A fitted model's guesses for materials that may not exist (not first-principles results).

crystal, symmetry, system, functional, remark, ΔEf(q = -1) with the Fermi energy at the VBM [eV]
Ta6O13(TeO3)2, P63/m, "Br on O's site, in the growth that favours it most", ML-r2SCAN+rVV10 with HSE06 band edges, further charges may be stable, 5.38
AgCuHgGeS4, I-4, "Ag on Hg's site, in the growth that favours it most", ML-r2SCAN with HSE06 band edges, further charges may be stable, 0.86
Be8 Sn1 Te10, "P2221, no. 17", "beryllium on the tellurium site, at the chemical potential limit most favorable to the defect", ML-r2SCAN+rVV10 with HSE06 band edges, further charges may be stable, 4.09
aluminum nitride (AlN), "P63mc, no. 186", "magnesium substituting for aluminum, at the chemical potential limit most favorable to the defect", ML-r2SCAN with HSE06 band edges, further charges may be stable, 3.13